A fitted model's guesses for real and hypothetical materials:

Task: estimate the ML-DFT (r2SCAN) result for Ni3ZnLi2O8 (space group P2_13).
Answer: static k value 12.5

Q: What does ML-DFT (r2SCAN) give for erbium hafnate pyrochlore?
A: The static k value is 38.0.

Q: What does ML-r2SCAN+U and HSE06 give for tungsten(III) fluoride (space group R-3c)?
A: The static k value is 4.82.

Task: estimate the ML-DFT (r2SCAN) result for Ba3P6O6N8 (space group P-3).
Answer: static k value 10.3

Task: estimate the ML-r2SCAN+U and HSE06 result for Sr3Nd2FeN5 (space group C2/c).
Answer: static k value 25.9

Q: What does ML-r2SCAN+U, with HSE06's ε∞ give for Cr2Y2O7 (space group I4_1/a)?
A: The static k value is 43.5.

Q: What does ML-PBEsol+U give for Zn2WO5 (space group P21/c)?
A: The static k value is 18.0.

Task: estimate the ML-r2SCAN, with HSE06's ε∞ result for lanthanum orthotantalate (space group P2/c).
Answer: static k value 16.7